compound; space group; system; functional; remark; result
AlSi on top of HfO2, with 7 O/nm² at the interface; -; -; ML-r²SCAN; a learned potential made the glass; unrelaxed interfacial separation energy per unit area 3.4 J m⁻²
CdSe(110) (F-43m)/GaSe(0001) (P63/mmc); -; -; ML-r²SCAN+rVV10 with HSE06 band edges; -; VBO (CdSe − GaSe) -0.5 eV
Y2Ga2In; P4/mbm; -; ML-r²SCAN; -; ρ(300 K) 43 μΩ·cm
tetragonal AgMo2O8Y; P-421c; -; ML-r²SCAN; without LO-TO splitting; top zone-centre optical mode 927 1/cm
tetragonal PaSeSi; P4/nmm; neutral Se monovacancy (VSe), μ_Se at the Se-rich limit; ML-r²SCAN; -; formation energy E_f 3.9 eV
hexagonal S2W; P63/mmc; P replacing S (PS), growth conditions most conducive to defect formation; ML-r²SCAN+rVV10 with HSE06 band edges; further charges may be stable; E_form (EF at midgap) 0.5 eV
rhombohedral Cs4Li3S8Sc; R-3m; -; ML-r²SCAN+rVV10; -; effective mass of a hole (m*h) 1.4 m_e
orthorhombic C12H12CdO6(112) surface; C2221; from the bulk band edges; ML-r²SCAN+rVV10; -; ionization potential (IP) 6.2 eV